Within ML-r2SCAN+rVV10, BiHgN (P-1, no. 2) is found to have an intraband plasma frequency of 3.96 eV.
K2NiF4-type Sr2TiO4(001) with an Os(0001) overlayer was studied in ML-r2SCAN+rVV10 with HSE06 band edges, where its φ_Bn equals 1.01 eV.
Hf2CuSe4 (P-4m2) was studied in ML-r2SCAN+rVV10, where its enthalpy of formation equals -1.17 eV/atom.
amorphous Sb83Nb17 oxide was studied in ML-r2SCAN+rVV10 (remark: a learned potential made the glass), where its Young modulus equals 75 GPa.
Within ML-DFT-PBEsol, La12GaSi5 (Immm) is found to have an elastic shear modulus of 21.5 GPa.
YZnIn2 (Cmcm, no. 63) was studied in ML-PBEsol + SOC, where its room-temperature resistivity equals 25.4 μΩ-cm.
Sb incorporated on the S sublattice in CuBS2 (I-42d, no. 122) was studied in ML-DFT-HSE06 (remark: further charges may be stable), where its E(0/−) - E_VBM equals 1.35 eV.
Within ML-r2SCAN+rVV10, α-MoB-type MoB(112) with a Pt(111) overlayer (remark: this method failed a lab check) is found to have an interface separation energy of 4.41 J/m^2.
the InSbS3(001)/AlAs(100) interface was studied in ML-r2SCAN+rVV10 with HSE06 band edges, where its valence-band edge of InSbS3 above that of AlAs equals -1.12 eV.
Within ML-DFT-r2SCAN, the (001) facet of Mg5Te4S (Immm, no. 71) is found to have a VBM depth below vacuum of 5.14 eV.
The (010) surface of Sr2Y6Ir2C (Pm) was studied in ML-DFT-r2SCAN, where its work function Φ equals 2.68 eV.
A vacant As site in InGaAs2 (P-4m2, no. 115) was studied in ML-DFT-HSE06 (remark: further charges may be stable), where its E(+/0) - E_VBM equals 0.70 eV.
Within ML-DFT-r2SCAN, Na4TaN3 (C2/c, no. 15) is found to have a predicted energy band gap of 2.11 eV.
Within ML-r2SCAN+rVV10, Fm-3m PtIn2(110) on P42/mnm TiO2(110) (remark: this method failed a lab check) is found to have a work of separation per unit area of 0.80 J/m^2.
Within ML-r2SCAN+rVV10 with HSE06 band edges, the monolayer PtS2/Re(10-10) interface (remark: this method failed a lab check) is found to have a φ_Bn of 1.82 eV.
the GaAsSb (Sb fraction 0.5)/InP heterojunction, strained to GaAs (001) was studied in ML-HSE06 + SOC (remark: this method failed a lab check), where its valence-band edge of GaAs0.5Sb0.5 above that of InP equals 0.92 eV.